Machine-learning estimates, not calculations

With ML-estimated HSE06 hybrid DFT, we obtain for Ag on B's site next to Be on B's site in BN [F-43m] (remark: shallow levels aren't counted) a donor level (0/1+) above Ev of 0.17 eV. Calculations on the Be interstitial complexed with the Co interstitial (Be_i–Co_i) in silicon with ML-estimated HSE06 hybrid DFT yield a binding energy of the complex for Be_i× + Co_i× ⇌ (Be_i–Co_i)× (> 0 is attractive) of 0.59 eV. Calculations on a Be-for-Al substitution complexed with the H interstitial (Be_Al–H_i) in α-alumina [No. 167] with estimated HSE06 hybrid DFT yield a binding energy of the complex for Be_Al• + H_i• ⇌ (Be_Al–H_i)•• (> 0 is attractive) of 0.38 eV. With estimated HSE06 hybrid DFT, we obtain for a Mn-for-Al substitution complexed with a missing N atom (MnAl–VN) in aluminum nitride a binding energy of the complex for Mn_Al× + v_N• ⇌ (Mn_Al–v_N)• (> 0 is attractive) of 0.96 eV. Calculations on N_i diffusion in beryllium oxide [No. 186] (wurtzite, q=+3) with ML-r2SCAN meta-GGA yield a migration barrier of 2.17 eV. Calculations on an As-for-Hf substitution complexed with a F-for-O substitution (AsHf–FO) in HZO [No. 7] (an ordered alloy) with ML-HSE06 hybrid DFT (remark: shallow levels aren't counted) yield a transition level (0/2+) above Ev of 3.23 eV. Calculations on an In-for-Ga substitution complexed with a Si-for-O substitution (InGa–SiO) in beta-gallium oxide with ML-predicted HSE06 hybrid DFT (remark: shallow levels aren't counted) yield a transition level (2+/4+) above Ev of 2.12 eV. With ML-HSE06 hybrid DFT, we obtain for a Lu-for-Hf substitution complexed with a Sn-for-Hf substitution (LuHf–SnHf) in monoclinic hafnium oxide [No. 14] a binding energy of the complex for neutral defects (> 0 is attractive) of 0.15 eV. With ML-HSE06 hybrid DFT, we obtain for a missing O atom complexed with the F interstitial (v_O–F_i) in α-quartz silica [No. 154] a binding energy of the complex for v_O× + F_i′ ⇌ (v_O–F_i)′ (> 0 is attractive) of 0.49 eV. Calculations on a Mo-for-C substitution complexed with a Se-for-Si substitution (MoC–SeSi) in 3C-silicon carbide with estimated HSE06 hybrid DFT yield a binding energy of the complex for EF at the CBM (> 0 is attractive) of 1.42 eV. With estimated HSE06 hybrid DFT, we obtain for a Ca-for-W substitution complexed with a Mo-for-W substitution (CaW–MoW) in 2H-tungsten diselenide (remark: shallow levels aren't counted) a double acceptor level (2-/1-) above Ev of 0.74 eV. With ML-HSE06 hybrid DFT, we obtain for a Hf-for-Zr substitution complexed with the Be interstitial (Hf_Zr–Be_i) in baddeleyite (zirconia) a binding energy of the complex for Hf_Zr× + Be_i× ⇌ (Hf_Zr–Be_i)× (> 0 is attractive) of 0.05 eV.